Machine-learning estimates for materials that may not exist (not calculations)

formula	symmetry	method	remark	result
AlCsP2Se7	C2	ML-r2SCAN+rVV10	-	m_e* 0.71 m0
non-crystalline Zn0.33In0.3Sn0.29Ga0.08O1.48	-	ML-r2SCAN+rVV10	a learned potential made the glass	modulus of elasticity in tension 111 GPa
Mo7Tl9OF26	Cc	ML-r2SCAN+U	-	effective mass of a hole (m*_h) 12.6 m0
Ti5Ba4O15	Pc	ML-r2SCANh	-	E_form -3.28 eV per atom